These calculated values have been blurred a little, so none is exact

approximate HSE06 predicts that the complex formed by a N-on-O antisite and an O-on-N antisite in sinoite (disilicon dinitride oxide) has a complex binding energy (energy released on pairing) for (N_O–O_N)• from N_O× + O_N• of 0.39 eV.
approximate HSE06 predicts that the complex formed by substitutional Be on the Ga site and a Ga-on-Sb antisite in zinc blende gallium(III) antimonide has a complex binding energy (energy released on pairing) for Fermi level in the middle of the gap of 0.22 eV.
approximate HSE06 gives the complex formed by a Si-on-C antisite and an interstitial O atom in 4H-carborundum (remark: the host may rearrange around Si_C–O_i(+4); Si_C–O_i(+4) may not be converged) a complex binding energy (energy released on pairing) for (Si_C–O_i)•••• from Si_C• + O_i• + 2 h⁺ of 3.15 eV.
approximate HSE06 gives N on O's site next to a vacancy of Sc in cubic Sc2O3 (Ia-3) a complex binding energy (energy released on pairing) for neutral pair from neutral constituents of 4.17 eV.
approximate HSE06 gives the complex formed by substitutional Ti on the Mo site and a Mo vacancy in 2H-moly disulfide (P6_3/mmc) a complex binding energy (energy released on pairing) for (Ti_Mo–V_Mo)× from Ti_Mo× + V_Mo× of 0.93 eV.
approximate HSE06 predicts that the complex formed by substitutional Li on the Ga site and an O vacancy in beta-gallium sesquioxide (C2/m) has a complex binding energy (energy released on pairing) for (Li_Ga–V_O)•• from Li_Ga× + V_O•• of 1.03 eV.
approximate HSE06 predicts that the complex formed by an As-on-Ga antisite and a Ga-on-As antisite in zinc blende gallium monoarsenide has a complex binding energy (energy released on pairing) for (As_Ga–Ga_As)× from As_Ga• + Ga_As′ of 2.25 eV.
approximate HSE06 predicts that a vacancy of O next to a vacancy of O in alpha-quartz GeO2 (P3121) has a complex binding energy (energy released on pairing) for neutral pair from neutral constituents of 0.34 eV.
approximate HSE06 predicts that the complex formed by substitutional N on the O site and substitutional Na on the Zn site in B4 zinc monoxide (remark: a level of Na_Zn may be missing) has a complex binding energy (energy released on pairing) for (N_O–Na_Zn)′ from N_O× + Na_Zn′ of 0.45 eV.
approximate HSE06 predicts that a germanium–silicon divacancy in zinc blende Si0.5Ge0.5 (compositionally ordered alloy) (remark: v_Ge–v_Si can rearrange into a lower defect; v_Ge(0) can rearrange into a lower defect) has a complex binding energy (energy released on pairing) for Fermi level at the valence band maximum of 1.92 eV.
approximate HSE06 gives B on Al's site next to interstitial N in wurtzite AlN (P63mc) a complex binding energy (energy released on pairing) for (B_Al–N_i)′ from B_Al× + N_i′ of 2.21 eV.
approximate HSE06 gives the complex formed by substitutional Sn on the In site and a Ga vacancy in indium gallium zinc oxide (P2/m) (compositionally ordered alloy) (remark: v_Ga(-2) can rearrange into a lower defect; v_Ga can rearrange into a lower defect) a complex binding energy (energy released on pairing) for (Sn_In–V_Ga)′ from Sn_In• + V_Ga′′ of 0.42 eV.